Formula, Space group, Case, Method, Formation energy E_f [eV]
CuNi2Sn8PdRu2, P1, "neutral Ni vacancy, Ni-rich", ML-r2SCAN, 1.07
cubic CaRh2O4, "Fd-3m, #227", "point defect v_O^0, O-rich", ML-r2SCAN, 3.36
tetragonal Sr2MgZnSb2F2, "P-4m2, #115", "point defect v_F^0, F-rich", ML-r2SCAN, 6.40
Hf17TeO19N11, Cm, "neutral N vacancy, N-rich", ML-r2SCAN, 1.99
cubic gadolinium pyrogermanate, "Fd-3m, #227", "point defect v_Gd^0, Gd-rich", ML-r2SCAN, 13.72
cubic ZrPt2, "Fd-3m, #227", "point defect v_Pt^0, Pt-rich", ML-r2SCAN, 2.25
NbVSi, Pnma, "neutral Nb vacancy, Nb-rich", ML-r2SCAN, 3.77
tetragonal Cu13Al2SnS16, "I-42m, #121", "point defect v_Sn^0, Sn-rich", ML-r2SCAN, 3.75
triclinic BeHf4Re2Cl12, "P1, #1", "point defect v_Cl^0, Cl-rich", ML-r2SCAN+rVV10, 4.11
AlSi2S, P-3m1, "neutral S vacancy, S-rich", ML-HSE06, 4.34
tetragonal Ag2GaAlSe4, "I-4, #82", "point defect v_Se^0, Se-rich", ML-r2SCAN+rVV10, 2.63
Hf2GaSbPd2O10, P-1, "neutral Pd vacancy, Pd-rich", ML-r2SCAN, 1.63
SiS2, Fd-3m, "neutral S vacancy, S-rich", ML-r2SCAN, 2.16
rhombohedral CdTi3N2, "R-3m, #166", "point defect v_N^0, N-rich", ML-r2SCAN+D4, 4.22
orthorhombic Mn2Cr2PdWO10, "Pbcn, #60", "point defect v_O^0, O-rich", ML-r2SCAN+U, 3.49
tetragonal YCu2Zn2, "I4/mmm, #139", "point defect v_Y^0, Y-rich", ML-r2SCAN, 3.67